Machine-learning estimates, not calculations

ML-estimated r2SCAN+rVV10 run on Pb(001) on a MgGa2O4(001) substrate (remark: this method failed a lab check: a work of adhesion's change between two substrates) finished: work of separation = 0.44 J/m²
ML-estimated r2SCAN+rVV10 run on tetragonal TiAl(110) grown on fcc Pt(111) finished: work of separation = 5.35 J/m²
ML-estimated r2SCAN+rVV10 run on Imm2 Cu2SnTe3(010) on P213 CoSi(110) finished: work of separation = 1.5 J/m²
ML-estimated r2SCAN+rVV10 run on cubic CoGa(110) grown on tetragonal Sn(101) finished: work of separation = 1.96 J/m²
ML-estimated r2SCAN+rVV10 run on P4/mmm CoPt(101) on Fm-3m AcH2(111) finished: work of separation = 2.6 J/m²
ML-estimated r2SCAN+rVV10 run on Mg(0001) on MgGa2O4(001) (spinel structure) (remark: this method failed a lab check: a work of adhesion's change between two substrates) finished: work of separation = 0.74 J/m²
ML-estimated r2SCAN+rVV10 run on Heusler Co2FeGa(100) grown on cubic SrTiO3(100) (remark: this method failed a lab check: work of separation) finished: work of separation = 2.64 J/m²
ML-estimated r2SCAN+rVV10 run on L21 Co2FeAl(100) grown on orthorhombic LaRh(010) finished: work of separation = 3.1 J/m²
ML-estimated r2SCAN+rVV10 run on cubic Xe(100) grown on tetragonal Ag2BaGeS4(001) finished: work of separation = 0.17 J/m²
ML-estimated r2SCAN+rVV10 run on rhombohedral MoB2(10-11) grown on fcc Au(110) finished: work of separation = 3.03 J/m²
ML-estimated r2SCAN+rVV10 run on Fd-3m YIr2(110) on I-4 Ti3Ge(110) finished: work of separation = 4.3 J/m²
ML-estimated r2SCAN+rVV10 run on Ca(111) on a CaF2(110) substrate (remark: this method failed a lab check: a work of adhesion's change between two substrates) finished: work of separation = 0.63 J/m²
ML-estimated r2SCAN+rVV10 run on P63/mmc Ru(10-10) on P63/mmc NiAs(10-10) finished: work of separation = 3.24 J/m²
ML-estimated r2SCAN+rVV10 run on cubic Co2MnSi(111) grown on fcc Al(110) finished: work of separation = 4.23 J/m²
ML-estimated r2SCAN+rVV10 run on Fd-3m LuIr2(111) on I4/m Nb5Se4(110) finished: work of separation = 2.45 J/m²
ML-estimated r2SCAN+rVV10 run on cubic HfRu(100) grown on SiC(110) (F-43m) (remark: this method failed a lab check: work of separation) finished: work of separation = 4.31 J/m²
ML-estimated r2SCAN+rVV10 run on rock-salt TbTe(100) grown on hexagonal ZrNi3(0001) finished: work of separation = 2.04 J/m²
ML-estimated r2SCAN+rVV10 run on I4/mmm Pt2Si(101) on I4/mcm Ni2B(110) finished: work of separation = 4.2 J/m²
ML-estimated r2SCAN+rVV10 run on ilmenite-type CaSnO3(01-12) grown on tetragonal AgGaS2(101) finished: work of separation = 0.97 J/m²
ML-estimated r2SCAN+rVV10 run on cubic Rb2Te(111) grown on tetragonal AgAlS2(103) finished: work of separation = 0.52 J/m²
ML-estimated r2SCAN+rVV10 run on R-3c Fe2O3(10-11) on Cmcm NaAlF4(010) finished: work of separation = 0.41 J/m²
ML-estimated r2SCAN+rVV10 run on tetragonal VNi3(001) grown on rhombohedral BaSnF6(01-12) (remark: this method failed a lab check: work of separation) finished: work of separation = 1 J/m²
ML-estimated r2SCAN+rVV10 run on Fm-3m Ag(110) on Pm-3m YbPd(111) finished: work of separation = 2.4 J/m²
ML-estimated r2SCAN+rVV10 run on antifluorite Mg2Si(110) grown on orthorhombic Rb2ZnCl4(010) finished: work of separation = 0.62 J/m²
ML-estimated r2SCAN+rVV10 run on ferroelectric orthorhombic HfO2(110) grown on antiperovskite Sr3BiN(110) finished: work of separation = 1.5 J/m²
ML-estimated r2SCAN+rVV10 run on rhombohedral YOF(0001) grown on trigonal MgCl2(0001) finished: work of separation = 0.29 J/m²
ML-estimated r2SCAN+rVV10 run on Pm-3n V3Sn(100) on P4/nmm InBi(001) finished: work of separation = 2.05 J/m²
ML-estimated r2SCAN+rVV10 run on hexagonal Hf2S(10-10) grown on rhombohedral RbLuS2(0001) (remark: this method failed a lab check: work of separation) finished: work of separation = 0.24 J/m²
ML-estimated r2SCAN+rVV10 run on fcc Al(111) grown on tetragonal FePd(001) finished: work of separation = 3.73 J/m²
ML-estimated r2SCAN+rVV10 run on P6/mmm LaCu2(10-11) on P63/mmc AuSn(10-11) finished: work of separation = 2.2 J/m²
ML-estimated r2SCAN+rVV10 run on D03 LaMg3(100) grown on anti-Ruddlesden–Popper Ca4Bi2O(001) (remark: this method failed a lab check: work of separation) finished: work of separation = 0.77 J/m²
ML-estimated r2SCAN+rVV10 run on Im-3m Nb(110) on P63/mmc Tc(10-10) finished: work of separation = 5.19 J/m²